Surrogate-model predictions

surrogate r²SCAN+rVV10 predicts that Co2MnGa(100) (Fm-3m) on Al(111) (Fm-3m) has a work of separation of 4.2 J/m².
surrogate r²SCAN+rVV10 predicts that Th(111) (Fm-3m) on CaCrO4(110) (I41/amd) (remark: this method failed a lab check: work of separation) has a work of separation of 3 J/m².
surrogate r²SCAN+rVV10 gives Fe3Al(100) (Fm-3m) on MoO2(010) (P21/c) a work of separation of 3 J/m².
surrogate r²SCAN+rVV10 predicts that Al(100) (Fm-3m) on OsSb2(010) (Pnnm) (remark: this method failed a lab check: work of separation) has a work of separation of 1.8 J/m².
surrogate r²SCAN+rVV10 gives ZrSi2(010) (Cmcm) on ZnGa2Se4(100) (I-4) (remark: this method failed a lab check: work of separation) a work of separation of 1.4 J/m².
surrogate r²SCAN+rVV10 gives CuAu(101) on TaN-ended TaN(10−11) (tungsten carbide structure) (remark: this method has passed no lab check, and failed one on pairs that react) a work of separation of 2.4 J/m².
surrogate r²SCAN+rVV10 predicts that TaTe2(20-1) (C2/m) on YZn(110) (Pm-3m) has a work of separation of 1.4 J/m².
surrogate r²SCAN+rVV10 predicts that TaSi2(10-10) (P6422) on NbAs2(001) (C2/m) has a work of separation of 3.7 J/m².
surrogate r²SCAN+rVV10 gives P-6m2 WC(10-10) on P42/mnm NiF2(100) (remark: this method failed a lab check: work of separation) a work of separation of 0.7 J/m².
surrogate r²SCAN+rVV10 gives Fddd TiSi2(010) on P63/mmc Cd(10-10) a work of separation of 1.6 J/m².
surrogate r²SCAN+rVV10 gives Sb2S3(100) (Pnma) on ZnSe(100) (F-43m) a work of separation of 0.3 J/m².
surrogate r²SCAN+rVV10 predicts that Pm-3m NdHg(111) on Fm-3m Co2FeSi(111) has a work of separation of 3 J/m².
surrogate r²SCAN+rVV10 gives NdS(100) (Fm-3m) on KMgF3(110) (Pm-3m) (remark: this method failed a lab check: work of separation) a work of separation of 0.9 J/m².
surrogate r²SCAN+rVV10 predicts that V2C(010) (Pbcn) on AuZn(111) (Pm-3m) has a work of separation of 3.1 J/m².
surrogate r²SCAN+rVV10 predicts that LaRh(010) (Cmcm) on NiTe2(0001) (P-3m1) has a work of separation of 1.4 J/m².
surrogate r²SCAN+rVV10 predicts that B6P(10-11) (R-3m) on RbTmO2(10-14) (R-3m) has a work of separation of 1.4 J/m².